According to ML-r2SCAN, Ca8MgGa2 [C2/m] has a bulk modulus K of 25 GPa. At the ML-r2SCAN level, triclinic Y₁₈Sc₃Fe₃Ag₁₅Pd₂ [P1] shows a bulk modulus K of 69 GPa. According to ML-r2SCAN, tetragonal magnesium aluminum titanium oxide (MgAl₂TiO₆) [P-42m] has a bulk modulus K of 197 GPa. At the ML-r2SCAN+rVV10 level, UTaB2 [R-3m] shows a bulk modulus K of 199 GPa. According to ML-r2SCAN, trigonal NaGeLuTe₃ [P3m1] has a bulk modulus K of 35 GPa. At the ML-r2SCAN+rVV10 level, triclinic zinc tin platinum sulfide (ZnSn₇PtS₁₆) [P-1] shows a bulk modulus K of 37 GPa. At the ML-r2SCAN level, triclinic RbCeNbAg₂F₁₂ [P-1] shows a bulk modulus K of 27 GPa. At the ML-r2SCAN level, monoclinic Ba₆PdAg₂Au intermetallic [P2₁/c] shows a bulk modulus K of 19 GPa. According to ML-LDA, N2Pt [P4/nmm] has a bulk modulus K of 270 GPa. According to ML-r2SCAN, β-Ni(OH)₂ has a bulk modulus K of 70 GPa. At the ML-r2SCAN level, LiCu8Au6 [R-3] shows a bulk modulus K of 135 GPa. According to ML-r2SCAN, SrCa2MoO6 [R3] has a bulk modulus K of 107 GPa. According to ML-r2SCAN+rVV10, tetragonal technetium aluminum silicide (TcAlSi) [I4mm] has a bulk modulus K of 213 GPa. At the ML-r2SCAN level, tetragonal yttrium aluminum gallium germanide (Y₂Al₄GaGe₃) [P-4m2] shows a bulk modulus K of 80 GPa. According to ML-r2SCAN, orthorhombic LiSrAsS₄ [Pnma] has a bulk modulus K of 28 GPa. According to ML-r2SCAN+rVV10, TlNbOBr4 [C2] has a bulk modulus K of 22 GPa. According to ML-r2SCAN, Na6Mg2ZnSi3O12 [Pc] has a bulk modulus K of 77 GPa. At the ML-r2SCAN+U+rVV10 level, monoclinic nickel rhenium oxide (NiRe₂O₈) [C2/m] shows a bulk modulus K of 28 GPa. According to ML-PBEsol, tetragonal Th₃TaAsN₃ [P4/mmm] has a bulk modulus K of 163 GPa. According to ML-r2SCAN+U, rhombohedral CaMn₄SbRu₂O₁₆ [R-3m] has a bulk modulus K of 115 GPa. At the ML-r2SCAN level, Hf4TiSi3O16 [Immm] shows a bulk modulus K of 234 GPa. According to ML-r2SCAN, monoclinic Cu₂₄BaTi₃Mo₄Se₃₂ [Cm] has a bulk modulus K of 34 GPa. At the ML-r2SCAN+rVV10 level, tetragonal LiCaCuSnS₄ [I-4] shows a bulk modulus K of 48 GPa. According to ML-r2SCAN, monoclinic LaSi₅Ni₁₅Pd [Pm] has a bulk modulus K of 193 GPa.